Neural-network predictions for possibly hypothetical materials:

Calculations on 1L ZrSe2/NbN(100) with ML-r2SCAN+rVV10 yield an energy per unit area to separate the interface into unrelaxed slabs of 1.42 J/m2.

With ML-r²SCAN, we obtain for C18H10Cl2O2 (P-1, #2) a CBM effective mass of 5.2 mₑ.

With ML-r2SCAN+rVV10, we obtain for a film of orthorhombic BiVO4(010) on Sc2C(0001) (remark: this method failed a lab check) a separation work of 3.56 J/m2.

Calculations on N9H7NaO7 (P-1) with ML-r2SCAN+rVV10 yield a CBM effective mass of 16.4 mₑ.

Calculations on Hf28.3Ti3.4Al2O66.3 glass with ML-r²SCAN (remark: a learned potential made the glass) yield a dielectric constant κ (static) of 19.3.

With ML-r2SCAN+rVV10 with HSE06 band edges, we obtain for the MgF2(100)/TlCl(110) heterojunction a VBM of MgF2 relative to TlCl of -4.74 eV.

Calculations on Na8Ta2WSe12 (Cc, #9) with ML-r2SCAN and r2SCAN+rVV10 yield a low-frequency dielectric constant of 7.9.

With ML-r²SCAN, we obtain for La5Pb3 (P63/mcm, #193) a free-carrier plasma frequency of 1.46 eV.

Calculations on the As2TeS2(101) surface (P-421m, #113) with ML-r²SCAN yield an IP of 5.52 eV.

With ML-r²SCAN, we obtain for the Y4CuAl12(100) surface (Im-3m, #229) a WF of 3.90 eV.

With ML-r2SCAN+rVV10, we obtain for the BeGaPSe(11-20) surface (R3m, #160) an IP of 5.79 eV.

Calculations on amorphous Si50Te33Se17 with ML-r2SCAN+rVV10 (remark: a learned potential made the glass) yield a ΔE_form of -0.03 eV per atom.

Calculations on MgInMoO4 (Imma, #74) (at 300 K) with ML-r2SCAN+U yield a monoisotopic lattice thermal conductivity of 27.2 W m⁻¹ K⁻¹.

Calculations on the SrAuSb(110) surface (I41md, #109) with ML-r2SCAN+rVV10 yield a WF of 3.64 eV.

Calculations on C18H24MgN2O10 (P-1, #2) with ML-r2SCAN and HSE06 yield a low-frequency dielectric constant of 4.22.

With ML-r2SCAN+rVV10, we obtain for 1L Bi2Se3/Ru(11-20) an energy per unit area to separate the interface into unrelaxed slabs of 5.01 J/m2.

With ML-r2SCAN with HSE06 band edges, we obtain for the point defect As_{Ge} in Ba2Ge (Pnma, #62) (remark: further charges may be stable) a (+/0) CTL above the VBM of 0.32 eV.

With ML-r2SCAN+rVV10, we obtain for K4LiCe3S8 (R-3m, #166) a modulus of elasticity in shear of 22.3 GPa.

Calculations on 1L GaSe/Re(0001) with ML-r2SCAN+rVV10 yield an energy per unit area to separate the interface into unrelaxed slabs of 1.00 J/m2.

Calculations on Mn as a dilute alloying solute in bismuth-II with ML-r2SCAN+rVV10 yield a dissolution energy from the elemental solute of 0.73 eV.

With ML-r²SCAN, we obtain for Nb6NiRh5 (Immm, #71) a free-carrier plasma frequency of 6.08 eV.

With ML-r²SCAN, we obtain for LuNp2Sc2Al3Mo2O18 (P42nm, #102) (at 300 K) a monoisotopic lattice thermal conductivity of 5.2 W m⁻¹ K⁻¹.

Calculations on the point defect Li_{i} in Hf3Ge2SiO12 (C2/c, #15) with an ML model of the study of a defect (r2SCAN, against HSE06's band edges) (remark: further charges may be stable) yield an E_form (mid-gap Fermi level, growth conditions favoring the defect) of 1.60 eV.

With ML-r²SCAN, we obtain for MgHfN2 (Pna21) an α_V/3 at room temperature of 4.1 ppm/K.